Properties predicted by machine learning for known or invented materials (not simulated directly):

| formula | method | remark | conduction band offset (CBO, barrier for electrons) [eV] |
|---|---|---|---|
| amorphous Hf$_{0.6}$Nd$_{0.4}$O$_{1.54}$N$_{0.17}$/Si$_3$Ge insulator-semiconductor interface | ML-r2SCAN with hybrid band edges | a learned potential made the glass; this method failed a lab check; 4f levels left out | 1.8 |
| amorphous YO$_{1.09}$N$_{0.27}$/4H-SiC insulator-semiconductor interface | ML-r2SCAN with hybrid band edges | a learned potential made the glass; this method failed a lab check | -0.3 |
| amorphous Ta0.9Ge0.1O2.45 on 4H-SiC | ML-r2SCAN with hybrid band edges | a learned potential made the glass; this method failed a lab check | 0.4 |
| amorphous Sc$_{0.6}$Al$_{0.4}$O$_{1.5}$/InAlAs$_2$ insulator-semiconductor interface | ML-r2SCAN with hybrid band edges | a learned potential made the glass; this method failed a lab check | 2.0 |
| amorphous Ga0.5Sc0.5O0.91N0.39 on GaAs | ML-r2SCAN with hybrid band edges | a learned potential made the glass; this method failed a lab check | 1.0 |
| amorphous Nb$_{0.9}$Mg$_{0.1}$O$_{2.35}$/4H-SiC insulator-semiconductor interface | ML-r2SCAN with hybrid band edges | a learned potential made the glass; this method failed a lab check | -0.2 |
| amorphous Si$_{0.7}$Pr$_{0.3}$O$_{1.35}$N$_{0.34}$/GaN insulator-semiconductor interface | ML-r2SCAN with hybrid band edges | a learned potential made the glass; this method failed a lab check; 4f levels left out | 2.7 |
| amorphous Hf$_{0.7}$Er$_{0.3}$O$_{1.85}$/4H-SiC insulator-semiconductor interface | ML-r2SCAN with hybrid band edges | a learned potential made the glass; this method failed a lab check; 4f levels left out | 0.7 |
| amorphous P0.8Be0.2O2.2 on monolayer MoTe2 | ML-r2SCAN with hybrid band edges | a learned potential made the glass; this method failed a lab check | 2.2 |
| amorphous Al$_{0.9}$Ge$_{0.1}$O$_{1.33}$N$_{0.15}$/4H-SiC insulator-semiconductor interface | ML-r2SCAN with hybrid band edges | a learned potential made the glass; this method failed a lab check | 0.6 |
| amorphous Hf$_{0.7}$Al$_{0.3}$O$_{1.85}$/AlGaAs$_2$ insulator-semiconductor interface | ML-r2SCAN with hybrid band edges | a learned potential made the glass; this method failed a lab check | 1.5 |
| amorphous Dy$_{0.8}$Tm$_{0.2}$O$_{1.5}$/GaN insulator-semiconductor interface | ML-r2SCAN with hybrid band edges | a learned potential made the glass; this method failed a lab check; 4f levels left out | 1.3 |